However they are worded, all statements below give machine-learned estimates of the named method's results, not calculations or measurements. Some random noise has been added.

Property: interface segregation energy (referenced to the dopant inside the semiconductor, negative if the best interface site attracts it); system: interstitial Zr at the Ge(110) face beneath a layer of Mo3Si (remark: an idealized interface); ML-r2SCAN value: -3.1 eV.
If you need the segregation energy per atom (most stable interface position minus a position inside the semiconductor) for an extra vanadium atom between lattice sites at the interface of HfC (rock salt) on SiGe(001) (remark: an idealized interface), ML-r2SCAN gives -2.29 eV.
The ML-HSE06 data give the binding energy for substitutional Se on the O site and the Mn_i defect in adjacent positions in the HfZrO4 (Pc) lattice (remark: all defects neutral) as about 0.05 eV.
For reference, the ML-r2SCAN relaxed work of separation (cost per unit area of detaching the film, with the impurity on the more favourable face) for Pd(001) on β-silicon nitride-type Si3N4(0001) with H at a coverage of 2/3 ML between them (remark: not checked against measurements) is 1.4 J/m2.
For the F interstitial held at the Be3V cluster in germanium (remark: all defects neutral), the ML-HSE06 incremental interstitial binding energy is 3.3 eV.
For GeO2 (P3121) containing the S-on-O substitution and one Cd atom in place of a host Ge atom as nearest neighbours, ML-HSE06 gives the pair stabilization energy (energy saved by combining two neutral defects into a neutral complex) as 2.8 eV.
According to ML-HSE06, the binding energy (neutral pair relative to its separate neutral parts, positive if bound) for a defect pair in GeO2 (P3121) with one F atom in an interstitial position next to F on the O sublattice equals 4.11 eV.
The short answer is that the ML-HSE06 neutral complex binding energy for Sn substituting for Ce next to one Ru atom in place of a host Ce atom in fluorite CeO2 is 0.59 eV.
This section concerns a defect pair in SiGe, ordered as zinc blende (the real alloy is random) with Mg on the Si sublattice next to one Y atom in place of a host Si atom, whose binding energy (separated minus paired, all defects neutral) in ML-HSE06 is 0.6 eV.
The ML-HSE06 prediction for the total complex binding energy (summed formation energies of the neutral constituents minus that of the neutral cluster) of a vacancy with one In and two C on neighbouring lattice sites in germanium is 1.1 eV.
Density functional theory with ML-r2SCAN puts the segregation energy (best interface site versus semiconductor bulk, negative values favour pile-up) for the PtAl2/Si(110) heterointerface hosting a single Mn interstitial (remark: an idealized interface) at -1.79 eV.
For the first-neighbour pair formed by the Pd interstitial and Sc occupying one Si site in zircon, ZrSiO4, the binding energy (drop in energy from two distant neutral defects to one neutral pair) expected from ML-HSE06 is 5.5 eV.
Entry for the Fe interstitial and one vanadium atom in place of a host Si atom side by side in SiGe: ML-HSE06 pair dissociation energy (energy needed to split the neutral pair into isolated neutral defects) = 1.6 eV.
As for the 1NN complex of Hf on the Si sublattice with the C interstitial in zircon, ZrSiO4 (remark: all defects neutral), the pair binding energy with ML-HSE06 comes out at about 1.0 eV.
Estimated bulk-to-interface transfer energy (dopant energy at the best interface site minus that in the semiconductor) for a substitutional Mg atom at the interface that Ge(111) forms with Ni3Ge (Cu3Au type) (remark: an idealized interface) (ML-r2SCAN): about -1.8 eV.
